Surrogate-model predictions

formula  space group  case  functional  remark  result
2H-molybdenum disulphide  -  vacant molybdenum site complexed with substitutional arsenic on the molybdenum site (Va_Mo–As_Mo)  surrogate HSE06  shallow levels aren't counted  (-/0) level relative to the valence band maximum 0.27 eV
monoclinic hafnia  P2₁/c, no. 14  native oxygen interstitial complexed with substitutional phosphorus on the oxygen site (Oᵢ–P_O)  ML-estimated HSE06  shallow levels aren't counted  (3+/5+) level relative to the valence band maximum 1.44 eV
monoclinic zirconium dioxide  P2₁/c, no. 14  substitutional titanium on the zirconium site complexed with substitutional tellurium on the oxygen site (Ti_Zr–Te_O)  estimated HSE06  shallow levels aren't counted  (2+/4+) level relative to the valence band maximum 1.26 eV
w-aluminum nitride  -  nickel interstitial defect complexed with substitutional tungsten on the aluminum site (Niᵢ–W_Al)  ML-HSE06  shallow levels aren't counted  (-/0) level relative to the valence band maximum 4.7 eV
2H-tungsten disulphide  P6₃/mmc, no. 194  iron interstitial defect complexed with substitutional strontium on the tungsten site (Feᵢ–Sr_W)  ML-predicted HSE06  shallow levels aren't counted  (0/+) level relative to the valence band maximum 0 eV
InGaZnO₄ (IGZO)  P2/m, no. 10  vacant oxygen site complexed with substitutional yttrium on the gallium site (Va_O–Y_Ga), alloy with ordered site occupancy  ML-estimated HSE06  shallow levels aren't counted  (0/2+) level relative to the valence band maximum 2.57 eV
sinoite (disilicon dinitride oxide)  -  substitutional zinc on the silicon site complexed with nitrogen on the oxygen site (Zn_Si–N_O)  surrogate HSE06  shallow levels aren't counted  (2-/-) level relative to the valence band maximum 2.91 eV
3C-SiC  F-43m  B on Si's site next to interstitial Fe  ML-HSE06  shallow levels aren't counted  (+/2+) level relative to the valence band maximum 0.16 eV
wurtzite GaN  P63mc  Be on Ga's site next to Sr on Ga's site  ML-predicted HSE06  shallow levels aren't counted  (0/+) level relative to the valence band maximum 0.37 eV
diamond cubic Si  Fd-3m  Be on Si's site next to Ti on Si's site  surrogate HSE06  shallow levels aren't counted  (2-/-) level relative to the valence band maximum 0.47 eV
low quartz (silicon dioxide)  -  carbon interstitial defect complexed with substitutional silver on the silicon site (Cᵢ–Ag_Si)  surrogate HSE06  shallow levels aren't counted  (5-/3-) level relative to the valence band maximum 7.35 eV
h-boron nitride  P6₃/mmc, no. 194  substitutional scandium on the boron site complexed with substitutional aluminum on the boron site (Sc_B–Al_B)  estimated HSE06  shallow levels aren't counted  (-/0) level relative to the valence band maximum 4.63 eV
cubic yttria  -  substitutional sulfur on the oxygen site complexed with substitutional germanium on the yttrium site (S_O–Ge_Y)  ML-HSE06  shallow levels aren't counted  (+/3+) level relative to the valence band maximum 1.54 eV
zinc-blende gallium antimonide  F4̄3m, no. 216  substitutional carbon on the gallium site complexed with substitutional silver on the gallium site (C_Ga–Ag_Ga)  ML-HSE06  shallow levels aren't counted  (-/0) level relative to the valence band maximum 0.14 eV
zinc-blende ZnS  -  vacant sulfur site complexed with substitutional nitrogen on the sulfur site (Va_S–N_S)  surrogate HSE06  shallow levels aren't counted  (-/+) level relative to the valence band maximum 1.99 eV
zinc-blende indium(III) phosphide  F4̄3m, no. 216  substitutional yttrium on the indium site complexed with substitutional manganese on the indium site (Y_In–Mn_In)  ML-HSE06  shallow levels aren't counted  (0/+) level relative to the valence band maximum 0.23 eV
beta-silicon nitride  -  substitutional scandium on the silicon site complexed with substitutional rhenium on the silicon site (Sc_Si–Re_Si)  ML-estimated HSE06  shallow levels aren't counted  (3-/2-) level relative to the valence band maximum 5.62 eV
2H-WSe2  P63/mmc  Ag on W's site next to Mg on W's site  surrogate HSE06  shallow levels aren't counted  (2-/-) level relative to the valence band maximum 0.86 eV
HfZrO4  Pc  La on Zr's site next to a vacancy of Hf, an ordered alloy  ML-HSE06  shallow levels aren't counted  (0/+) level relative to the valence band maximum 0.79 eV
bixbyite indium(III) oxide  Ia3̄, no. 206  substitutional tin on the indium site complexed with substitutional arsenic on the indium site (Sn_In–As_In)  ML-HSE06  shallow levels aren't counted  (+/3+) level relative to the valence band maximum 1.96 eV
monoclinic gallium(III) oxide  -  substitutional sulfur on the oxygen site complexed with substitutional cadmium on the gallium site (S_O–Cd_Ga)  ML-predicted HSE06  shallow levels aren't counted  (3+/5+) level relative to the valence band maximum 1.34 eV
diamond (carbon)  -  sodium interstitial defect complexed with a hydrogen interstitial defect (Naᵢ–Hᵢ)  ML-estimated HSE06  shallow levels aren't counted  (0/+) level relative to the valence band maximum 2.27 eV
α-aluminum oxide  -  vacant aluminum site complexed with substitutional iron on the aluminum site (Va_Al–Fe_Al)  ML-estimated HSE06  shallow levels aren't counted  (+/2+) level relative to the valence band maximum 0.61 eV
zircon-type ZrSiO₄  -  substitutional strontium on the zirconium site complexed with substitutional molybdenum on the silicon site (Sr_Zr–Mo_Si)  ML-predicted HSE06  shallow levels aren't counted  (-/0) level relative to the valence band maximum 3.64 eV
wurtzite ZnO  P63mc  Mo on Zn's site next to interstitial H  ML-HSE06  shallow levels aren't counted  (+/2+) level relative to the valence band maximum 2.13 eV
tetragonal germania  -  nitrogen interstitial defect complexed with substitutional lutetium on the germanium site (Nᵢ–Lu_Ge)  ML-HSE06  shallow levels aren't counted  (0/+) level relative to the valence band maximum 1.49 eV
MgO  Fm-3m  C on Mg's site next to Cd on Mg's site  surrogate HSE06  shallow levels aren't counted  (2-/-) level relative to the valence band maximum 5.45 eV
zircon-type hafnium orthosilicate  -  vacant hafnium site complexed with substitutional potassium on the hafnium site (Va_Hf–K_Hf)  ML-HSE06  shallow levels aren't counted  (7-/5-) level relative to the valence band maximum 3.11 eV
zinc-blende SiGe  F-43m  Mg on Si's site next to Sc on Si's site, an ordered alloy  ML-predicted HSE06  shallow levels aren't counted  (3-/2-) level relative to the valence band maximum 0.76 eV
zinc-blende GaP  F-43m  As on Ga's site next to Se on P's site  estimated HSE06  shallow levels aren't counted  (+/2+) level relative to the valence band maximum 0.26 eV
rutile (titania)  -  substitutional tellurium on the oxygen site complexed with substitutional strontium on the titanium site (Te_O–Sr_Ti)  estimated HSE06  shallow levels aren't counted  (0/2+) level relative to the valence band maximum 1.18 eV
rhombohedral LAO  -  nitrogen interstitial defect complexed with substitutional potassium on the lanthanum site (Nᵢ–K_La)  ML-predicted HSE06  shallow levels aren't counted  (3-/2-) level relative to the valence band maximum 3.14 eV